ML-r²SCAN predicts that Tb4YTl4AuS14 (space group R3m) has a highest figure of merit for piezoelectric energy harvesting of 0.77 GPa.
ML-r²SCAN+rVV10 and r²SCAN predicts that ScAgTe<sub>2</sub> (space group P-42<sub>1</sub>m, No. 113) has a highest figure of merit for piezoelectric energy harvesting of 1.21 GPa.